Learned estimates of DFT results for materials that may not exist (not first-principles results):

According to ML-r²SCAN+rVV10, amorphous Ti66Ge29Mo5 oxide (remark: a learned potential made the glass) has a formation energy per atom of -2.77 eV per atom. According to ML-r²SCAN+rVV10, glassy W₀.₇₆Ta₀.₂₄O₂.₈₈ (remark: a learned potential made the glass) has a formation energy per atom of -2.38 eV per atom. According to ML-r²SCAN+rVV10, glassy Ca₀.₄₆B₀.₄₁N₀.₁₃ (density 2.343 g/cm³) (remark: a learned potential made the glass) has a formation energy per atom of -0.31 eV per atom. According to ML-r²SCAN+rVV10, glassy As₀.₅₁Sb₀.₂₂Te₀.₂₇ (remark: a learned potential made the glass) has a formation energy per atom of 0.09 eV per atom. According to ML-r²SCAN+rVV10, glassy hafnium silicon germanium oxynitride (Si/(Hf+Si+Ge) = 0.39, Ge/(Hf+Si+Ge) = 0.07, N/(N+O) = 0.43) (remark: a learned potential made the glass) has a formation energy per atom of -2.41 eV per atom. According to ML-r²SCAN+rVV10, glassy C-H-Si-N (26 at.% H, 20 at.% Si and 5 at.% N, balance C, density 1.893 g/cm³) (remark: a learned potential made the glass) has a formation energy per atom of 0.17 eV per atom. According to ML-r2SCAN, melt-quenched amorphous Fe₀.₇₁Mg₀.₁₄P₀.₁₅ (remark: a learned potential made the glass) has a formation energy per atom of -0.09 eV per atom. According to ML-r²SCAN+rVV10, glassy Zr₀.₆₉Ba₀.₁₇Ge₀.₁₄O₁.₈₃ (remark: a learned potential made the glass) has a formation energy per atom of -3.35 eV per atom. According to ML-r²SCAN+rVV10, glassy Hf₀.₅₈C₀.₄₂ (density 2.469 g/cm³) (remark: a learned potential made the glass) has a formation energy per atom of -0.46 eV per atom. At the ML-r2SCAN level, melt-quenched amorphous Fe₀.₇₂B₀.₁₅C₀.₁₃ (remark: a learned potential made the glass) shows a formation energy per atom of 0.13 eV per atom. According to ML-r²SCAN+rVV10, amorphous As29Ge21Se45B5 (remark: a learned potential made the glass) has a formation energy per atom of -0.10 eV per atom. At the ML-r²SCAN+rVV10 level, glassy silicon magnesium oxynitride (Mg/(Si+Mg) = 0.37, N/(N+O) = 0.23) (remark: a learned potential made the glass) shows a formation energy per atom of -2.51 eV per atom.